Estimated by a model fitted to DFT

| Crystal | Theory | Remark | Result |
|---|---|---|---|
| P63/mmc CrSb(10-10) on Cmcm BaPdS2(110) | estimated r²SCAN+rVV10 | this method failed a lab check: work of separation | work of separation per unit area 0.8 J m-2 |
| hexagonal TaSi2(0001)/fcc Ag(100) | estimated r²SCAN+rVV10 | - | work of separation per unit area 2.4 J m-2 |
| I4/mmm Cs2HgO2(001) on Pm-3m KHgF3(100) | estimated r²SCAN+rVV10 | - | work of separation per unit area 1.3 J m-2 |
| P4/mmm TiAlN2(001) [rock salt (100)] on I4/mcm Mo2B(211) | estimated r²SCAN+rVV10 | - | work of separation per unit area 3.2 J m-2 |
| Pnma PdSi(101) on Pm-3m NdHg(110) | estimated r²SCAN+rVV10 | - | work of separation per unit area 2.3 J m-2 |
| fcc Rh(110)/orthorhombic Sr3As4(010) | estimated r²SCAN+rVV10 | this method failed a lab check: work of separation | work of separation per unit area 2.7 J m-2 |
| rhombohedral LaCuO3(10-14)/fcc Pt(100) | estimated r²SCAN+rVV10 | - | work of separation per unit area 2.4 J m-2 |
| cubic DyH2(111)/trigonal BaMg2P2(0001) | estimated r²SCAN+rVV10 | this method failed a lab check: work of separation | work of separation per unit area 0.9 J m-2 |
| monoclinic BaBiO3(111)/HfO2(010) (Pbca) | estimated r²SCAN+rVV10 | - | work of separation per unit area 1.9 J m-2 |
| cubic LiZn(111)/cubic ScPd3(111) | estimated r²SCAN+rVV10 | - | work of separation per unit area 2.2 J m-2 |
| cubic TmMg(110)/B2 PrMg(100) | estimated r²SCAN+rVV10 | - | work of separation per unit area 1.7 J m-2 |
| cubic ScPt3(111)/orthorhombic YGe3(010) | estimated r²SCAN+rVV10 | - | work of separation per unit area 3.3 J m-2 |
| hexagonal Nb2GaC(0001)/trigonal BaMg2As2(10-11) | estimated r²SCAN+rVV10 | this method failed a lab check: work of separation | work of separation per unit area 1.8 J m-2 |
| α-cristobalite-structured SiO2(001)–Cd(0001) interface | estimated r²SCAN+rVV10 | this method failed a lab check: a work of adhesion's change between two substrates | interface separation energy 0.9 J m-2 |
| I4/mmm La2O2Te(103) on Fm-3m GeTe(110) | estimated r²SCAN+rVV10 | - | work of separation per unit area 0.5 J m-2 |
| orthorhombic HfSi(110)/cubic TiRu(110) | estimated r²SCAN+rVV10 | - | work of separation per unit area 3.7 J m-2 |